Learned estimates of DFT results for materials that may not exist (not first-principles results).

Crystal & Symmetry & Theory & Result \\
\hline
orthorhombic ZnCa$_2$MgO$_4$ & Cmcm, #63 & ML-r2SCAN & Poisson ratio 0.292 \\
tetragonal BeCdS$_2$ & I-42d, #122 & ML-r2SCAN & total infrared intensity 1932 km/mol \\
NbHfSbO6 & P42nm & ML-r2SCAN+U & transverse sound speed 3.17 km/s \\
monoclinic Cs$_3$Tl$_3$TeRuO$_{10}$ & P2$_1$, #4 & ML-r2SCAN & cohesive energy 3.75 eV/atom \\
tetragonal Au$_7$PdSn$_4$Na$_8$ & P4/mmm, #123 & ML-r2SCAN & reflectance (633 nm) 62.8 % \\
hexagonal PtNiSr & P6$_3$/mmc, #194 & ML-r2SCAN & permittivity at 633 nm (ε2) 15.5 \\
rhombohedral SnZr$_2$N & R-3m, #166 & ML-r2SCAN & daylight through a 10 nm film 24.3 % \\
Cd3Ni6Sb2As4 & R3m & ML-r2SCAN+rVV10 & transverse sound speed 1.89 km/s \\